Calculated results with some random noise added

approximate HSE06 run on o-HfO₂ (space group Pca2₁), La–vacancy complex (La(Hf)–V(O)) finished: (3-/-) defect level above the top of the valence band = 5.45 eV